Estimated by a model fitted to DFT

Within ML-r2SCAN, Y_Si–V_Si pair in charge state 0 in Si (Fd-3m) (diamond-cubic) is found to have a rate-limiting migration barrier of 2.39 eV.
C_int in the +4 charge state in ZrO2 (tetragonal) was studied in ML-predicted r2SCAN, where its migration energy equals 1.55 eV.